Estimated by a model fitted to DFT

With ML-estimated HSE06, we obtain for a nearest-neighbor pair of a Ca_C substitution and Be on the Si site in 4H-SiC an association energy for Be_Si(-1) + Ca_C(0) → Be_Si–Ca_C(-1) of 2.88 eV.
Calculations on interstitial Cr paired with a Cr atom at an interstitial site in silicon with estimated HSE06 yield a pair binding energy at total charge +2 of 0.21 eV.
With ML-predicted HSE06, we obtain for Mg on Ga's site next to interstitial H in wurtzite GaN a binding energy for Mg_Ga(-1) + H_i(+1) → Mg_Ga–H_i(0) of 1.12 eV.
With surrogate HSE06, we obtain for an extra, interstitial hydrogen atom next to a Ni_i interstitial in zinc-blende InP a neutral-state association energy of 0.37 eV.
With ML-predicted HSE06, we obtain for Al replacing a Zr atom next to a Zn_Zr substitution in monoclinic ZrO2 an energy released by the reaction Al_Zr(-1) + Zn_Zr(-2) → Al_Zr–Zn_Zr(-3) of -0.03 eV.
Calculations on substitutional Sc on the Hf site as a nearest neighbour of substitutional Si on the O site in monoclinic HfO2 with estimated HSE06 (remark: shallow levels aren't counted) yield a transition level above valence band (+1/-1) of 3.27 eV.
With estimated HSE06, we obtain for a nearest-neighbor pair of a Fe interstitial and a Sr atom occupying a La site in hexagonal La2O3 an association energy for Sr_La(-1) + Fe_i(+3) → Sr_La–Fe_i(+2) of 0.71 eV.
Calculations on Ca on Ga's site next to Re on Ga's site in β-Ga2O3 (C2/m) with surrogate HSE06 (remark: shallow levels aren't counted) yield a transition level above valence band (+2/+1) of 1.83 eV.
With surrogate HSE06, we obtain for the O interstitial in the first coordination shell of the B_Si substitutional defect in alpha-quartz SiO2 (remark: shallow levels aren't counted) a E(-1/-3) − E_VBM of 5.49 eV.
With ML-predicted HSE06, we obtain for a complex of Ca replacing an Al atom and interstitial O in α-Al2O3 a binding energy (positive if they attract) (between neutral defects) of 1.56 eV.
Calculations on the C_Hf-Sr_Hf pair in HfZrO4 (Pc) (an ordered alloy) with estimated HSE06 (remark: shallow levels aren't counted) yield a -2/-4 thermodynamic level (from VBM) of 4.73 eV.
With ML-estimated HSE06, we obtain for the B_C-H_i pair in C (Fd-3m) (remark: shallow levels aren't counted) a ε(0/-1) referenced to the valence band edge of 3.82 eV.